Values estimated by a neural network

Q: What does ML-r2SCAN and r2SCAN+rVV10 give for Li2CaOS (P63/mmc)?
A: The high-frequency dielectric constant ε∞ is 3.7.

Task: estimate the ML-r2SCAN and r2SCAN+rVV10 result for AgSi2BP4 (I-42m).
Answer: high-frequency dielectric constant ε∞ 12

Q: What does ML-r2SCAN meta-GGA give for Ca3MoO5 (#4)?
A: The high-frequency dielectric constant ε∞ is 4.7.

Q: What does ML-HSE06 hybrid DFT give for iron(III) antimonate (FeSbO4) (#14)?
A: The high-frequency dielectric constant ε∞ is 4.7.

Task: estimate the ML-r2SCAN meta-GGA result for CsS6Sn4Tl3 (#4).
Answer: r2SCAN electronic dielectric constant 7.8

Task: estimate the ML-HSE06 hybrid DFT result for Mn5O16Sn3V2 (#164).
Answer: high-frequency dielectric constant ε∞ 4.4

Task: estimate the ML-r2SCAN meta-GGA result for calcium pyroarsenate (Ca2As2O7) (#5).
Answer: high-frequency dielectric constant ε∞ 3.0

Q: What does ML-r2SCAN meta-GGA give for sodium thioarsenite (Na3AsS3) (#14)?
A: The high-frequency dielectric constant ε∞ is 4.1.

Task: estimate the ML-r2SCAN+U result for Ca2AlWO6 (P21/c).
Answer: high-frequency dielectric constant ε∞ 4.6

Q: What does ML-r2SCAN meta-GGA give for CuInMo2O8 (#15)?
A: The high-frequency dielectric constant ε∞ is 10.

Task: estimate the ML-HSE06 hybrid DFT result for ScTe2Tl (#166).
Answer: high-frequency dielectric constant ε∞ 10

Q: What does ML-r2SCAN and HSE06 give for CaFeOS (#186)?
A: The high-frequency dielectric constant ε∞ is 5.0.

Q: What does ML-r2SCAN meta-GGA give for Ge2NiO5 (#139)?
A: The high-frequency dielectric constant ε∞ is 4.1.

Task: estimate the ML-r2SCAN meta-GGA result for Hf2O5S5Sn3 (#12).
Answer: high-frequency dielectric constant ε∞ 5.8

Task: estimate the ML-DFT (PBEsol) result for B10CaLa2O19 (#5).
Answer: high-frequency dielectric constant ε∞ 3.2

Q: What does ML-r2SCAN meta-GGA give for CsNbSn2B3BrO9 (P-3m1)?
A: The high-frequency dielectric constant ε∞ is 3.8.

Task: estimate the ML-HSE06 hybrid DFT result for RbAgCO3 (Ibca).
Answer: high-frequency dielectric constant ε∞ 2.8

Q: What does ML-r2SCAN+U and HSE06 give for WMo(BO3)2 (R-3)?
A: The high-frequency dielectric constant ε∞ is 4.3.

Task: estimate the ML-r2SCANh result for O9Th2V2 (#64).
Answer: high-frequency dielectric constant ε∞ 3.7

Task: estimate the ML-r2SCAN meta-GGA result for CaF6Sr2 (#164).
Answer: r2SCAN electronic dielectric constant 2.3

Task: estimate the ML-r2SCAN meta-GGA result for AgSe4Tl (#14).
Answer: r2SCAN electronic dielectric constant 11

Task: estimate the ML-r2SCAN meta-GGA result for K14Pb17O24 (P1).
Answer: r2SCAN electronic dielectric constant 4.4

Task: estimate the ML-HSE06 hybrid DFT result for CaMnNbO6Sc (#7).
Answer: high-frequency dielectric constant ε∞ 4.5

Q: What does ML-HSEsol give for CsO16Ra3TaV4 (#221)?
A: The high-frequency dielectric constant ε∞ is 3.4.